Estimates, from a fitted model

ML-estimated bandgap [eV]:
Ag$_3$SBr$_{0.2}$I$_{0.8}$ is 1.04
I$\bar{4}$2m Tl$_2$CdSnS$_4$ is 1.80
Na$_2$Zn(GeTe$_3$)$_2$ is 1.09
SrRhWO6 is 1.09
As0.75Sb0.25PPt is 0.37
CaZnSeO is 3.46
YH2.82N0.18 is 2.70
Sn$_{0.4}$Pb$_{0.6}$Se$_2$ is 0.68
Rb4Ag9Bi4S12 is 1.42
Sr$_{0.8}$Ba$_{1.2}$CaMoO$_6$ is 2.76
ScBr$_{0.9}$Cl$_{0.1}$O is 4.77
Bi$_{1.95}$Ca$_{0.05}$Se$_3$ is 0.41
K$_2$TeF$_6$ is 5.03
Cu$_{0.045}$Cs$_{0.005}$TiS$_2$ is 0.63
SrReH$_9$ is 3.73
Na$_2$VBr$_3$O$_{11}$ is 2.84